Estimates from a network trained on simulations for known or invented materials (not calculations)

compound  space group  system  functional  ionization energy [eV]
Cs2TiMo3O12  C2, #5  (100)-oriented surface  ML-r2SCAN  7.1
RaBiBS4  C2/m, #12  (101)-oriented surface  ML-r2SCAN+rVV10  5.5
BeAl10O16  R3m  (11-20) surface  ML-r2SCAN  6.8
AgInSnS4  Imma  (001) surface  ML-r2SCAN+rVV10  6.0